Compound & Space group & Method & Mean imaginary part of the interband dielectric function from 800 to 2500 nm \\
\hline
Ta$_{3}$Ti$_{6}$Ga$_{19}$CuPt$_{3}$ & P$\bar{6}$m2, #187 & ML-r2SCAN & 38.9 \\
MnFe4Rh & F-43m & ML-r2SCAN & 43.6 \\
Y$_{21}$Sc$_{7}$V$_{4}$Ir$_{3}$Pd & C2/m, #12 & ML-r2SCAN & 34.0 \\
LaPd3Si & P4/nmm & ML-r2SCAN & 31.1 \\